Rough figures, taken from calculations and perturbed at random.

Note on a-Ti0.50Si0.50/Si interface model 14 with B_Si in plane 3 (site 4, 4 Si in the first shell): shift of the electron barrier with approximate HSE06 with spin–orbit coupling is about 0.36 eV.
With approximate DFT (r2SCAN), the transition level above valence band (+2/+1) for a substitutional P impurity adjacent to a substitutional P impurity (P_Si–P_Si) in diamond cubic Si (Fd-3m) is about 0.0 eV.
Within approximate r2SCAN (VASP, relaxed, force limit: 0.01, k points: 4), the segregation energy from the bulk for the Si0.5Ge0.5/amorphous Ti0.62(Si,Ge)0.38 interface (sample 3) with P in place of Si at site 1 of layer 5 (neighboring atoms: 1 Ge and 3 Si) comes to about -0.75 eV.
The approximate hybrid DFT (HSE06) result for the metastable transition level above valence band (+1/0) of O-site C adjacent to Hf-site Ti (C_O–Ti_Hf) in ferroelectric orthorhombic HfO2 is about 3.21 eV.
